ML-r2SCAN predicts that rhombohedral Ta₄₂Ga₇Pt₁₀Au [R3m] has an estimated band-gap energy of 0.00 eV.
ML-r2SCAN gives monoclinic Ca₂Au₃Ga₂ [C2/m] an estimated band-gap energy of 0.00 eV.